Surrogate-model predictions

Within estimated r²SCAN+rVV10, Pnma LaInO3(100) on Pn-3m Ag2O(110) is found to have an ideal work of separation (W_sep) of 1.26 J/m2.
Within estimated r²SCAN+rVV10, a film of hexagonal MnBi(10-10) on cubic FeCo(110) is found to have an ideal work of separation (W_sep) of 2.42 J/m2.
Within estimated r²SCAN+rVV10, Pt3Sn(111) on SiC(11−20) (4H structure) (remark: this method failed its lab check) is found to have a separation work of 3.32 J/m2.
Pm-3m PaIr3(111) on Fm-3m Ir(111) was studied in estimated r²SCAN+rVV10, where its ideal work of separation (W_sep) equals 4.65 J/m2.
Within estimated r²SCAN+rVV10, Im-3m V(100) on Pm-3m FeNi3(110) is found to have an ideal work of separation (W_sep) of 4.75 J/m2.
Within estimated r²SCAN+rVV10, a film of hexagonal LaCu2(0001) on trigonal PtSe2(0001) is found to have an ideal work of separation (W_sep) of 1.63 J/m2.
Within estimated r²SCAN+rVV10, Pm-3m Ni3Si(100) on Immm Rb2PtS2(001) (remark: this method failed a lab check: work of separation) is found to have an ideal work of separation (W_sep) of 0.63 J/m2.
a film of cubic YP(100) on fluorite CaF2(111) was studied in estimated r²SCAN+rVV10 (remark: this method failed a lab check: work of separation), where its ideal work of separation (W_sep) equals 0.52 J/m2.
Within estimated r²SCAN+rVV10, a film of tetragonal AgGaSe2(101) on tetragonal NiF2(110) is found to have an ideal work of separation (W_sep) of 0.64 J/m2.
Pnma NiSi(001) on Pm-3n Nb3Au(100) was studied in estimated r²SCAN+rVV10, where its ideal work of separation (W_sep) equals 4.21 J/m2.
Within estimated r²SCAN+rVV10, a film of hexagonal Ta4AlC3(0001) on tetragonal SrWO4(001) (remark: this method failed a lab check: work of separation) is found to have an ideal work of separation (W_sep) of 1.49 J/m2.
Within estimated r²SCAN+rVV10, a film of orthorhombic Pd2B(101) on orthorhombic Sr2Nb2O7(010) (remark: this method failed a lab check: work of separation) is found to have an ideal work of separation (W_sep) of 0.64 J/m2.